Machine-learning estimates, not calculations

- hexagonal tungsten mononitride (10$\bar{1}$0)/tetragonal Cu$_{2}$HgSiTe$_{4}$ (110) junction: surrogate r2SCAN+rVV10 (remark: this method failed a lab check: work of separation) W$_{sep}$ 0.73 J/m²
- P4/mbm Ta3B2(111) on Pm-3m HoTl(111): surrogate r2SCAN+rVV10 W$_{sep}$ 3.28 J/m²
- cubic barium stannate (110)/orthorhombic lanthanum indate (100) junction: surrogate r2SCAN+rVV10 W$_{sep}$ 2.92 J/m²
- orthorhombic gallium (100)/cubic YMg (100) junction: surrogate r2SCAN+rVV10 W$_{sep}$ 2.7 J/m²
- hexagonal tantalum disilicide (0001)/hexagonal chromium aluminum carbide (0001) junction: surrogate r2SCAN+rVV10 W$_{sep}$ 5.65 J/m²
- orthorhombic titanium digermanide (001)/orthorhombic indium monosulfide (010) junction: surrogate r2SCAN+rVV10 (remark: this method failed a lab check: work of separation) W$_{sep}$ 1.38 J/m²
- monoclinic molybdenum dioxide (010)/cubic triiron aluminide (100) junction: surrogate r2SCAN+rVV10 W$_{sep}$ 2.89 J/m²
- tetragonal tungsten monoboride (112)/tetragonal zirconium dihydride (101) junction: surrogate r2SCAN+rVV10 W$_{sep}$ 2.93 J/m²
- trigonal ditantalum nitride (0001)/rhombohedral nickel titanate (0001) junction: surrogate r2SCAN+rVV10 (remark: this method failed a lab check: work of separation) W$_{sep}$ 3.66 J/m²
- cubic HoRh (110)/orthorhombic Pb$_{2}$OClF (010) junction: surrogate r2SCAN+rVV10 (remark: this method failed a lab check: work of separation) W$_{sep}$ 1.16 J/m²
- calcium (111) on top of aluminum phosphate (10$\bar{1}$2): surrogate r2SCAN+rVV10 (remark: this method failed a lab check: a work of adhesion's change between two substrates) W$_{sep}$ 1.66 J/m²
- cubic scandium dodecaboride (110)/orthorhombic lithium triborate (100) junction: surrogate r2SCAN+rVV10 (remark: this method failed a lab check: work of separation) W$_{sep}$ 1.67 J/m²